Estimates, from a fitted model

# ML-estimated Debye temperature θ_D [K]; ML-estimated volume per atom [Å³]; ML-estimated bulk modulus [GPa]; ML-estimated room-temperature thermal conductivity [W/(cm K)]; ML-estimated melting point [K]
SmNaKPO$_5$: 410, 13.96, 70, 0.0148, 1536
BeV$_4$Co$_2$: 470, 11.99, 200, 0.209, 1563
Rh$_2$In$_2$La: 200, 21.2, 100, 0.222, 1523
NbTiCu2: 320, 14.60, 140, 0.266, 1393
Cr$_3$S (Pm$\bar{3}$n, #223): 490, 12.31, 150, 0.076, 1596
Tm0.96Te0.2Se0.8: 210, 23.9, 80, 0.105, 2240
I$_3$AuCl$_2$ (P4$_2$/mnm, #136): 110, 33.9, 14, 0.0069, 431
CoIr2Se4: 240, 18.14, 100, 0.0262, 1338
Mn3Si3Bi2O12: 410, 12.77, 90, 0.0182, 1408
TiEuCl$_6$: 190, 26.3, 18, 0.0089, 712
SnAsSe: 210, 24.9, 35, 0.0151, 901
GdNi4P12 (Im-3): 520, 14.83, 140, 0.076, 1363
Pr3Co4Si4: 360, 17.54, 110, 0.145, 1630
Yb$_{0.36}$Si$_{0.64}$Pd$_3$P: 240, 14.97, 150, 0.104, 1429
Fe$_3$K$_2$N$_3$: 360, 15.79, 66, 0.094, 1296
Ba$_{0.85}$Ir$_4$As$_{11.3}$Sb$_{0.7}$: 300, 19.34, 140, 0.0430, 1583